# ML estimates for materials that may not exist

| Compound | Method | Remark | Work of separation [J/m²] |
|---|---|---|---|
| CrPI₃ in bilayer form | ML-r2SCAN+rVV10 | this method failed a lab check | 0.22 |
| bilayer Bi3Se4 | ML-r2SCAN+rVV10 | this method failed a lab check | 0.31 |